Estimates for ideal, clean interfaces

Crystal; Theory; Remark; Work of separation [J/m²]
Fm-3m NdS(100) on Fm-3m Al(111); ML-estimated r2SCAN+rVV10; -; 1.3
film of W5Si3(100) on Zr9S2(001); ML-estimated r2SCAN+rVV10; -; 4.2
film of Ti2GaN(0001) on Cu2ZnSnS4(001); ML-estimated r2SCAN+rVV10; this method failed a lab check: work of separation; 3.9
Im-3m Na(100) on P-3m1 TiSe2(0001); ML-estimated r2SCAN+rVV10; -; 1.1
film of PdCu3(111) on Ir(111); ML-estimated r2SCAN+rVV10; -; 4.6
interface between TiN(001) and spinel-type MgAl2O4(001); ML-estimated r2SCAN+rVV10; this method failed a lab check: a work of adhesion's change between two substrates; 2.2
film of Nb3Te4(10-10) on hexagonal C(0001); ML-estimated r2SCAN+rVV10; -; 0.6
film of β-Co(111) on LaZn(100); ML-estimated r2SCAN+rVV10; -; 3.2